Neural-network predictions for known or invented materials (not first-principles results)

ML-r²SCAN+rVV10 run on AcBaBi4 [Cmmm] finished: 33 component of the elastic stiffness tensor in Voigt notation = 65 GPa
ML-r²SCAN run on BiGa9La2 [P4/mmm] finished: 33 component of the elastic stiffness tensor in Voigt notation = 94 GPa
ML-r²SCAN run on IrV [Cm] finished: 33 component of the elastic stiffness tensor in Voigt notation = 473 GPa
ML-r²SCAN run on Au3BaGeInLi9 [R-3m] finished: 33 component of the elastic stiffness tensor in Voigt notation = 71 GPa
ML-r²SCAN+U run on Ga2HfO7Y [C2] finished: 33 component of the elastic stiffness tensor in Voigt notation = 213 GPa
ML-r²SCAN run on Ge2SbZr5 [I4/mcm] finished: 33 component of the elastic stiffness tensor in Voigt notation = 188 GPa
ML-r²SCAN run on CGe6SeW10 [P-6m2] finished: 33 component of the elastic stiffness tensor in Voigt notation = 312 GPa
ML-r²SCAN+rVV10 run on C16H6O8Mg2 [C2/m] finished: 33 component of the elastic stiffness tensor in Voigt notation = 69 GPa
ML-r²SCAN+rVV10 run on As4Ti7 [C2/m] finished: 33 component of the elastic stiffness tensor in Voigt notation = 238 GPa
ML-r²SCAN+rVV10 run on Ag2MnAs2S6 [C2/c] finished: 33 component of the elastic stiffness tensor in Voigt notation = 43 GPa
ML-r²SCAN+U run on Ce3B12H6S2BrO24 [P21] finished: 33 component of the elastic stiffness tensor in Voigt notation = 135 GPa
ML-r²SCAN run on B6NbZr2 [P6/mmm] finished: 33 component of the elastic stiffness tensor in Voigt notation = 442 GPa
ML-r²SCAN run on Rh9S4Sc6Sn2 [R3m] finished: 33 component of the elastic stiffness tensor in Voigt notation = 237 GPa
ML-r²SCAN+U run on Ga2MoO6Y [C2/c] finished: 33 component of the elastic stiffness tensor in Voigt notation = 269 GPa
ML-r²SCAN+U run on Al2F9Lu [P-3m1] finished: 33 component of the elastic stiffness tensor in Voigt notation = 189 GPa
ML-r²SCAN run on Ag4BaZr2 [Cmmm] finished: 33 component of the elastic stiffness tensor in Voigt notation = 101 GPa